RbVAsO4 in P-1 / ML-r2SCAN shifted to the HSE06 gap / onset of direct absorption at 10 per μm: 4.37 eV
TaBa3Se4 in P1 / ML-DFT-r2SCAN / hole polaron binding: 57 meV
film of cubic SrPd2(110) on palmierite-type Ba3V2O8(01-12) / ML-r2SCAN+rVV10 / shortest distance across: 2.27 Å
Nb3Pt4ScLa2 in P-4m2 / ML-DFT-r2SCAN / resistivity times mean free path: 16.7 ×10⁻¹⁶ Ω m²
film of hexagonal Mg(0001) on tetragonal SnO2(110), coincidence cell 2 / ML-r2SCAN+rVV10 / shortest distance across: 1.96 Å
a-Si0.714N0.286:H (16 at.% H, 2.160 g/cc) / ML-r2SCAN with HSE06's shift (remark: a learned potential made the glass; this method failed a lab check) / refractive index at 633 nm: 3.10
CrBiBPTe6 in P-1 / ML-DFT-r2SCAN / r2SCAN gap without the coupling: 0.60 eV
Pt6Cu3CoSc9 in C2/m / ML-DFT-r2SCAN / lowest plasma frequency: 3.06 eV
Bi15H15Br2Cu2N3O3 in P-1 / ML-DFT-r2SCAN / r2SCAN gap without the coupling: 0.41 eV
GdLaO3 in Pnma / ML-DFT-r2SCAN / electron polaron mass: 10.1 m_e
In0.5Al0.5As0.875P0.125/In0.4375Al0.5Ga0.0625P heterojunction on GaAs0.19P0.81(110) / ML-HSE06 + spin-orbit coupling / estimated second layer's gap: 1.71 eV
Sr2CaSe3 in P-3m1 / ML-r2SCAN+rVV10 shifted to the HSE06 gap / refractive index at long wavelengths: 2.20